Estimates, from a fitted model

# ML-estimated relative permittivity; ML-estimated characteristic Debye temperature [kelvins]; ML-estimated formation enthalpy [eV per atom]; ML-estimated average volume per atom [Å³]; ML-estimated energy gap [electron volts]
CsLiMn$_2$O$_3$ 11.9 309 -1.95 15.6 3.0
SrVO2N 18.4 416 -2.32 14.0 1.8
HgPb2Br2O2 22.2 131 -0.98 24 2.7
Sr$_4$ErAl$_3$O$_{10}$ 11.7 455 -3.43 14.3 6.2
CaZrO$_{0.18}$S$_{2.82}$ 39.7 354 -2.12 21 2.2
Zn3CrO6 10.2 374 -1.73 12.5 2.2
CrAs$_3$Se$_6$ 21.0 199 -0.27 24 0.9
NdNbSnO6 22.1 439 -2.90 13.2 3.7
Er$_2$O$_2$(SeN$_2$) 15.9 308 -2.26 15.2 1.7
CeAl$_3$N$_4$O$_{12}$ 6.2 401 -1.75 12.7 3.8
Cm SmCd4B3O10 12.0 364 -2.28 12.1 3.7
Mg0.79Mn1.21SiO4 9.3 624 -2.86 10.8 5.5
Sr$_3$MgO$_4$ 13.3 460 -3.04 15.2 5.4
Ba$_2$O$_6$PrTa 40.3 345 -3.41 15.8 4.3
YbNd$_2$ScIn$_2$O$_9$ 19.4 437 -3.20 13.5 3.5
Sr$_2$In$_{0.5}$Ga$_{0.5}$NbLa$_{0.036}$O$_{6.054}$ 28.5 445 -2.98 12.9 3.8
Cu$_4$Si$_2$O$_7$(OH)$_2$ 6.9 435 -1.69 10.8 3.3
Ba2Tb0.3Lu0.7NbCe0.018O6.036 41.2 427 -3.43 14.8 3.8
LiI$_2$ 8.7 134 -0.89 34 2.4
Mg$_{0.15}$Ba$_{0.85}$HfSi$_3$O$_9$ 7.8 495 -3.37 13.9 6.9
MgSb2 19.6 208 -0.27 30 1.0
P2$_1$2$_1$2 BaTeMoSe$_6$ 15.7 165 -0.69 28 1.2
MgGaSbO 16.8 294 -1.30 19.6 1.1
KCrP$_2$O$_7$ 6.7 483 -2.53 12.7 3.2
Pnma AlCrO3 13.6 824 -2.90 8.9 3.6
SrZr(SiO$_3$)$_3$ 8.0 558 -3.36 13.5 6.6
Ti0.25Zr0.25Hf0.075Ge0.175Sn0.25O2 27.8 541 -2.84 11.1 3.6
Sr$_2$BiClO$_4$ 13.3 260 -2.22 18.3 2.7
SmTiPO$_6$ 18.5 508 -3.26 12.2 3.5
CeCrO₆Te 13.7 438 -2.39 12.9 2.4
Ca$_2$F$_8$Hf 9.1 383 -4.18 12.8 9.3
SrH$_2$C$_6$SO$_4$ 5.4 303 -0.83 12.1 3.4